# Output of a DFT surrogate

[ML-HSE06] rhombohedral Y₃ScS₆ (R3̄), S vacancy defect (remark: further charges may be stable): (0/-) level relative to the valence band maximum = 3.29 eV
[ML-HSE06] high-barium disilicate, substitutional Ti on the Si site (remark: further charges may be stable): (0/-) level relative to the valence band maximum = 5.34 eV
[ML-r²SCAN+rVV10 with HSE06 band edges] trigonal BaCu₂GeSe₄ (P3₁21), substitutional K on the Ba site (remark: further charges may be stable): (0/-) level relative to the valence band maximum = 0.05 eV
[ML-HSE06] monoclinic SrSiN₂ (P2₁/c), substitutional C on the N site (remark: further charges may be stable): (0/-) level relative to the valence band maximum = 1.41 eV
[ML-DD-RSH-CAM] YVO4 (Cmcm), Mn on V's site (remark: further charges may be stable): (0/-) level relative to the valence band maximum = 3.32 eV
[ML-r²SCAN with HSE06 band edges] trigonal Ge₉Te₄Se₃S₂ (P3m1), S-on-Se antisite defect (remark: further charges may be stable): (0/-) level relative to the valence band maximum = 0.66 eV
[ML-r²SCAN+rVV10 with HSE06 band edges] rhombohedral CdAlSbTe (R3m), substitutional C on the Sb site (remark: further charges may be stable): (0/-) level relative to the valence band maximum = 0.03 eV
[ML-HSE06] triclinic SrZr(PO₄)₂ (P1̄), substitutional Li on the Sr site (remark: further charges may be stable): (0/-) level relative to the valence band maximum = 0.86 eV
[ML-r²SCAN with HSE06 band edges] monoclinic Cd₂Si₂AsP₃ (C2), substitutional Al on the Si site (remark: further charges may be stable): (0/-) level relative to the valence band maximum = 0.01 eV
[ML-HSE06] monoclinic SrSnI₄ (C2/m), I vacancy defect (remark: further charges may be stable): (0/-) level relative to the valence band maximum = 2.21 eV
[ML-DD-RSH-CAM] rhombohedral CdGa₄As₄Se (R3m), substitutional Sn on the As site (remark: further charges may be stable): (0/-) level relative to the valence band maximum = 0.39 eV
[ML-r²SCAN with HSE06 band edges] orthorhombic ZnInGaSe₄ (Cmcm), substitutional Mg on the In site (remark: further charges may be stable): (0/-) level relative to the valence band maximum = 0.27 eV
[ML-r²SCAN with HSE06 band edges] monoclinic Ta₄NbGeO₁₂ (P2₁), O vacancy defect (remark: further charges may be stable): (0/-) level relative to the valence band maximum = 1.08 eV
[ML-r²SCAN with HSE06 band edges] Ca2PdO4 (Pbam), At on O's site (remark: further charges may be stable): (0/-) level relative to the valence band maximum = 2.00 eV
[ML-r²SCAN+rVV10 with HSE06 band edges] orthorhombic Ge₄Se₉ (Pca2₁), substitutional Cl on the Se site (remark: further charges may be stable): (0/-) level relative to the valence band maximum = 1.24 eV
[ML-HSE06] SrBe2As2 (P-3m1), O on As's site (remark: further charges may be stable): (0/-) level relative to the valence band maximum = 1.16 eV
[ML-HSE06] tetragonal Zn₂GeSiP₄ (I4̄), substitutional Li on the Zn site (remark: further charges may be stable): (0/-) level relative to the valence band maximum = 0.03 eV
[ML-HSE06] monoclinic IrSbP (P2₁/c), substitutional O on the P site (remark: further charges may be stable): (0/-) level relative to the valence band maximum = 0.76 eV
[ML-r²SCAN with HSE06 band edges] Y4C2SBrCl (P63mc), interstitial Cl (remark: further charges may be stable): (0/-) level relative to the valence band maximum = 0.73 eV
[ML-r²SCAN with HSE06 band edges] monoclinic GaTaO₄ (gallium tantalate) (P2/c), substitutional vanadium on the Ta site (remark: further charges may be stable): (0/-) level relative to the valence band maximum = 3.03 eV
[ML-HSE06] monoclinic Hg₄SiS₆ (Cc), S-on-Hg antisite defect (remark: further charges may be stable): (0/-) level relative to the valence band maximum = 1.22 eV
[ML-r²SCAN with HSE06 band edges] tetragonal ZnCN₂ (zinc cyanamide) (I4̄2d), substitutional Li on the Zn site (remark: further charges may be stable): (0/-) level relative to the valence band maximum = 1.06 eV
[ML-HSE06] rhombohedral CdInPSe (R3m), substitutional Li on the Cd site (remark: further charges may be stable): (0/-) level relative to the valence band maximum = 0.09 eV
[ML-HSE06] monoclinic CsBaYSi₂O₇ (P2₁/c), substitutional Al on the Y site (remark: further charges may be stable): (0/-) level relative to the valence band maximum = 5.71 eV